ML-r2SCAN+rVV10 predicts that LaTeBr in P1, #1 has a F_vib including zero-point energy at 298 K of -60 meV atom⁻¹. ML-DFT (r2SCAN) gives Hf5Mg35Ga8Cu32 in P4/mmm, #123 an elastic constant C33 of 111 GPa. ML-DFT (r2SCAN) gives K2Na2Zn2HgAs6 in Fmmm, #69 a r2SCAN band gap without spin-orbit coupling of 0.64 eV. ML-DFT (r2SCAN) predicts that Tc5FeCo6 in Cmmm, #65 has an Im ε_inter at ħω = 0.5 eV of 113.